Estimated by a model fitted to DFT

{"compound": "β-Ga2O3", "space_group": "C2/m", "system": "first-neighbour pair formed by In at a site normally held by Ga and the Mn-on-Ga substitution", "method": "surrogate HSE06", "energy gain upon In_Ga(0) + Mn_Ga(0) → In_Ga–Mn_Ga(0) [eV]": 0.04}
{"compound": "bulk 2H-MoS2", "system": "In on Mo's site next to Ta on Mo's site", "method": "surrogate HSE06", "defect-pair binding energy for In_Mo(-1) + Ta_Mo(-1) + h⁺ → In_Mo–Ta_Mo(-1) [eV]": -0.13}
{"compound": "CdTe", "space_group": "F-43m", "system": "titanium hopping via vacancies, zinc-blende, on Cd's site, paired with a vacancy of Cd, charge -2", "method": "ML-r2SCAN", "hopping barrier for long-range diffusion [eV]": 1.38}
{"compound": "rutile SnO2", "system": "complex of As substituting for Sn and a Ga_Sn substitution", "method": "ML-predicted HSE06", "complex binding energy, As_Sn(+1) + Ga_Sn(+1) → As_Sn–Ga_Sn(+2) [eV]": -0.04}
{"compound": "h-BN", "system": "Mn_B-Si_B complex", "method": "ML-estimated HSE06", "remark": "shallow levels aren't counted", "+2/+1 level, VBM-referenced [eV]": 0.54}
{"compound": "Al2O3", "system": "As on O moving with a neighbouring V_O [-1], corundum", "method": "estimated r2SCAN", "hopping barrier for long-range diffusion [eV]": 4.67}
{"compound": "zinc-blende indium phosphide", "space_group": "F-43m", "system": "complex of a Si atom occupying an In lattice site and vanadium in an interstitial position", "method": "ML-predicted hybrid DFT (HSE06)", "pair binding energy for neutral pair from neutral constituents (positive means attraction) [eV]": 0.35}
{"compound": "monoclinic HfO2", "system": "Hf vacancy next to a Cu atom at an interstitial site", "method": "surrogate HSE06", "energy gain upon v_Hf(-4) + Cu_i(+2) → v_Hf–Cu_i(-2) [eV]": 4.4}
{"compound": "Hf0.5Zr0.5O2 in hafnia's polar orthorhombic form, with Hf and Zr in alternate (001) planes", "system": "Al on the Zr site paired with Sc substituting for Zr", "method": "ML-predicted HSE06", "binding energy of the complex formed via Al_Zr(-1) + Sc_Zr(-1) → Al_Zr–Sc_Zr(-2) [eV]": -0.08}
{"compound": "2H-AlN", "system": "nearest-neighbor pair of substitutional O on the N sublattice and Mn replacing an Al atom", "method": "estimated HSE06", "remark": "shallow levels aren't counted", "thermodynamic -1/-2 level above the valence band [eV]": 5.53}
{"compound": "β-Si3N4", "system": "Ti_Si-Zr_Si complex", "method": "ML-estimated HSE06", "binding energy evaluated at mid-gap [eV]": 0.09}
{"compound": "wurtzite BeO", "space_group": "P63mc", "system": "Fe on Be's site next to Si on Be's site", "method": "ML-HSE06", "binding energy (positive if they attract) (Fe_Be(0) + Si_Be(+2) → Fe_Be–Si_Be(+2)) [eV]": -0.01}
{"compound": "hexagonal La2O3", "system": "Mn substituting for La and Al at a site normally held by La on neighbouring sites", "method": "surrogate HSE06", "binding energy for Al_La(-1) + Mn_La(-2) → Al_La–Mn_La(-3) [eV]": 0.17}
{"compound": "zincite (ZnO)", "system": "Al on Zn's site next to interstitial Be", "method": "ML-HSE06", "remark": "shallow levels aren't counted", "(+3/+1) level measured from the valence band maximum [eV]": 2.43}
{"compound": "α-quartz SiO2", "system": "Fe_Si-V_O pair", "method": "surrogate HSE06", "remark": "shallow levels aren't counted", "+2/+1 transition level relative to the CBM (downward) [eV]": 7.71}
{"compound": "silicon", "system": "Cu_i interstitial beside an extra, interstitial Cu atom", "method": "surrogate HSE06", "remark": "shallow levels aren't counted", "+1/0 level, VBM-referenced [eV]": 0.67}
{"compound": "wurtzite GaN", "space_group": "P63mc", "system": "one Ge atom in place of a host Ga atom with one Ga atom in an interstitial position as its nearest neighbour", "method": "estimated HSE06", "pair binding energy at total charge +4 [eV]": -1.53}
{"compound": "SiGe", "space_group": "F-43m", "system": "interstitial I diffusion, ordered zinc-blende, charge +3", "method": "surrogate r2SCAN", "activation energy for migration [eV]": 2.01}
{"compound": "tetragonal GeO2", "system": "In on Ge's site next to Na on Ge's site", "method": "ML-predicted HSE06", "remark": "shallow levels aren't counted", "-2/-3 charge-state transition energy above the VBM [eV]": 1.92}
{"compound": "3C-SiC", "space_group": "F-43m", "system": "1NN complex of Au substituting for C with one C atom in place of a host Si atom", "method": "ML-HSE06", "remark": "shallow levels aren't counted", "energy of the -1/-2 transition above the valence band top [eV]": 2.05}
{"compound": "m-ZrO2", "system": "W occupying one Zr site directly beside the La_Zr substitutional defect", "method": "estimated HSE06", "remark": "shallow levels aren't counted", "0/-1 charge-state transition energy above the VBM [eV]": 3.74}
{"compound": "LaAlO3", "space_group": "R-3c", "system": "interstitial Sn atoms in the +2 charge state, rhombohedral", "method": "surrogate r2SCAN", "migration energy [eV]": 1.49}
{"compound": "GaAs", "space_group": "F-43m", "system": "P(i)(0), zinc-blende", "method": "estimated r2SCAN", "energy barrier for diffusion (excluding formation) [eV]": 0.69}
{"compound": "crystalline InGaZnO4, with Ga and Zn ordered in rows", "system": "Li at a site normally held by Ga next to the Mn_i defect", "method": "ML-predicted HSE06", "binding energy for Li_Ga(-1) + Mn_i(+2) → Li_Ga–Mn_i(+1) [eV]": 3.35}